crystal & theory & remark & DC dielectric constant \\
\hline
glassy Hf$_{19.8}$Al$_{18.3}$O$_{52.1}$N$_{9.9}$ & ML-DFT-r2SCAN & a learned potential made the glass & 15 \\